(110)-oriented intermetallic Fe3Rh surface [#225]
functional: ML-DFT-r2SCAN
work function φ: 4.76 eV